compound & space group & functional & static ε$_{r}$ \\
\hline
F$_{4}$OTiZn & Pbcm, no. 57 & ML-r²SCAN & 14.0 \\
Rb₂LiTiF₆ & Immm, orthorhombic & ML-r2SCAN+U and HSE06 & 7.5 \\
CaO$_{5}$Sn$_{2}$ & Pbam, no. 55 & ML-r²SCAN & 15.0 \\
ferrous sulfite (FeSO$_{3}$) & R$\bar{3}$, no. 148 & ML-r2SCAN+U and HSE06 & 8.5 \\
LiS$_{3}$TlZn & Cc, no. 9 & ML-r²SCAN & 10.4 \\
CaCo$_{2}$O$_{6}$ & P1, no. 1 & ML-r²SCAN & 14.6 \\
Al$_{4}$GeS$_{10}$Sn$_{3}$ & I422, no. 97 & ML-r2SCAN and r2SCAN+rVV10 & 29.2 \\
Cu$_{2}$P$_{2}$Se$_{6}$Tl$_{2}$ & C2/m, no. 12 & ML-r2SCAN and r2SCAN+rVV10 & 17.9 \\
O$_{6}$SbScSr$_{2}$ & R3, no. 146 & ML-r²SCAN & 18.7 \\
BaIr$_{4}$Se$_{8}$ & C2/m, no. 12 & ML-r2SCAN and HSE06 & 18.1 \\
OS$_{4}$Zn$_{5}$ & I$\bar{4}$m2, no. 119 & ML-r2SCANh & 8.9 \\
O$_{13}$Ti$_{5}$U & C2, no. 5 & ML-HSE & 52.2 \\
FO$_{5}$PTeZn & P2$_{1}$, no. 4 & ML-r2SCAN and HSE06 & 10.2 \\
AcBN2 & P-1 & ML-r²SCAN & 20.7 \\
CoCu$_{8}$O$_{16}$Sr$_{7}$ & Cm, no. 8 & ML-r2SCAN+U and HSE06 & 12.8 \\
disilicon carbide (Si$_{2}$C) & P4$_{3}$2$_{1}$2, no. 96 & ML-r2SCANh & 14.5 \\
RbS$_{6}$ScSe$_{2}$ & P6$_{3}$mc, no. 186 & ML-r²SCAN & 10.6 \\
Ca3CdTe4 & P-43m & ML-r2SCAN and r2SCAN+rVV10 & 7.0 \\
Mg2InAlO5 & Cmcm & ML-r²SCAN & 13.0 \\
Ba2SrCa6O9 & C2/c & ML-r²SCAN & 22.0 \\
FeH$_{8}$Mg$_{2}$Sr & P$\bar{3}$m1, no. 164 & ML-r²SCAN & 12.2 \\
Al$_{13}$P$_{14}$Sc & P3, no. 143 & ML-r²SCAN & 10.1 \\
F$_{32}$In$_{8}$Mn$_{3}$Sr & Cmmm, no. 65 & ML-r2SCAN+U and HSE06 & 7.2 \\
Bi$_{2}$Sr$_{9}$Te$_{6}$ & P$\bar{3}$m1, no. 164 & ML-r2SCAN and r2SCAN+rVV10 & 12.5 \\